Calculated results with some random noise added

formula	case	theory	E_bind for F_O⁺¹ + Zr_Sc⁻¹ ⇌ (F_O–Zr_Sc)⁰ (positive if bound) [eV]
bixbyite scandium oxide	defect pair of Zr on the Sc site and F on the O site	approximate HSE06 hybrid DFT	0.42